Estimates for ideal, clean interfaces

Q: What does ML-predicted r²SCAN+rVV10 give for Cs2P3 (100) deposited on tetragonal ZrO2 (100)?
A: The work of separation per unit area is 0.58 J m-2.

Q: What does ML-predicted r²SCAN+rVV10 give for Nb3Si (100) deposited on GeAsSe (001) (remark: this method failed a lab check: work of separation)?
A: The work of separation per unit area is 2.12 J m-2.

Task: estimate the ML-predicted r²SCAN+rVV10 result for Re(0001) on TiSi(001) (FeB structure) (remark: this method has passed no lab check, and failed one on pairs that react).
Answer: interface separation energy 4.22 J m-2

Q: What does ML-predicted r²SCAN+rVV10 give for TiAl3 (101) deposited on FePt (101)?
A: The work of separation per unit area is 3.92 J m-2.

Task: estimate the ML-predicted r²SCAN+rVV10 result for Fd-3m Ti2C(100) on R-3m Y2C(0001).
Answer: work of separation per unit area 2.33 J m-2

Task: estimate the ML-predicted r²SCAN+rVV10 result for BaSiF6 (10-10) deposited on monoclinic HfZrO4 (001) [ferroelectric hafnia (100)].
Answer: work of separation per unit area 0.66 J m-2

Q: What does ML-predicted r²SCAN+rVV10 give for Pm-3m TbMg(100) on Pbcn Rh2O3(100) (remark: this method failed a lab check: work of separation)?
A: The work of separation per unit area is 5.24 J m-2.

Task: estimate the ML-predicted r²SCAN+rVV10 result for Ir (100) deposited on GaAs (111)B (remark: this method failed a lab check: work of separation).
Answer: work of separation per unit area 3.6 J m-2

Task: estimate the ML-predicted r²SCAN+rVV10 result for ZrRu (110) deposited on GaF3 (0001) (remark: this method failed a lab check: work of separation).
Answer: work of separation per unit area 2.81 J m-2

Task: estimate the ML-predicted r²SCAN+rVV10 result for LiPb (11-20) deposited on Sn (110).
Answer: work of separation per unit area 0.95 J m-2

Q: What does ML-predicted r²SCAN+rVV10 give for I4/mcm CuAl2(211) on Pnma LaScO3(111) (remark: this method failed a lab check: work of separation)?
A: The work of separation per unit area is 1.63 J m-2.

Task: estimate the ML-predicted r²SCAN+rVV10 result for CdF2 (111) deposited on GaPO4 (0001).
Answer: work of separation per unit area 0.91 J m-2

Task: estimate the ML-predicted r²SCAN+rVV10 result for Pnma Cd2GeAs4(001) on Ibam Ba2ZnBi2(010).
Answer: work of separation per unit area 0.66 J m-2

Task: estimate the ML-predicted r²SCAN+rVV10 result for Pt (110) deposited on CrB4 (001).
Answer: work of separation per unit area 4.36 J m-2

Q: What does ML-predicted r²SCAN+rVV10 give for TaB2 (10-11) deposited on Nb5B6 (010)?
A: The work of separation per unit area is 3.98 J m-2.

Task: estimate the ML-predicted r²SCAN+rVV10 result for R-3m PdCoO2(0001) on R-3m LiPb(01-12).
Answer: work of separation per unit area 3.12 J m-2